ML estimates for materials that may not exist:

formula	method	interface energy [J/m²]
LaH2/InGaP2(110)	ML-DFT (r2SCAN)	-0.80
Pt5Ga3 on ZnO(0001)	ML-DFT (r2SCAN)	0.95
YCu5 on Ge(001)	ML-DFT (r2SCAN)	0.20
InP3 on Ge(001)	ML-DFT (r2SCAN)	0.70
AuSn on InGaAs2(001)	ML-DFT (r2SCAN)	0.62
VNi2/Cd2SeTe(110)	ML-DFT (r2SCAN)	1.19
Zr3Au/ZnS(001)	ML-DFT (r2SCAN)	-0.67
LaIr2 on GaAs(110)	ML-DFT (r2SCAN)	0.20
WIr/Ga2AsP(110)	ML-DFT (r2SCAN)	1.15
Hf2Ga/InGaAs2(110)	ML-DFT (r2SCAN)	0.23
VIr3 on Cd2SeTe(110)	ML-DFT (r2SCAN)	1.57
Rh2Si on InGaP2(001)	ML-DFT (r2SCAN)	0.75
ScRu/Si(001), with B segregated at the interface	ML-DFT (r2SCAN)	-0.50
YRh2/c-BN(001)	ML-DFT (r2SCAN)	3.35
Nb3Ir/InP(001)	ML-DFT (r2SCAN)	0.32
HfRh/Ge(110)	ML-DFT (r2SCAN)	0.33
LaIr2/InGaAs2(110)	ML-DFT (r2SCAN)	0.14
TaC/ZnSe(001)	ML-DFT (r2SCAN)	0.91
Dy/c-BN(001)	ML-DFT (r2SCAN)	0.88
Pt2Te3/CdZnTe2(001)	ML-DFT (r2SCAN)	0.71
ScCu2Ga/AlN(0001)	ML-DFT (r2SCAN)	1.29
ErAs/4H-SiC(0001)	ML-DFT (r2SCAN)	2.15
PdGa5/InAlAs2(001)	ML-DFT (r2SCAN)	0.41
WIr/β-Ga2O3(010)	ML-DFT (r2SCAN)	2.29
ErSi/O-terminated diamond(111)	ML-DFT (r2SCAN)	-5.92
ScGa3 on InGaP2(110)	ML-DFT (r2SCAN)	0.35
VFe/AlGaAs2(001)	ML-DFT (r2SCAN)	1.71
Sc3Si5 on AlGaAs2(001)	ML-DFT (r2SCAN)	0.18
TiCu2Al/InAlP2(001)	ML-DFT (r2SCAN)	0.58
Ta2B on diamond(111)	ML-DFT (r2SCAN)	3.58
PdH/Si(001), with Cl segregated at the interface	ML-DFT (r2SCAN)	-0.81
AuCu3 on Cd2SeTe(001)	ML-DFT (r2SCAN)	0.84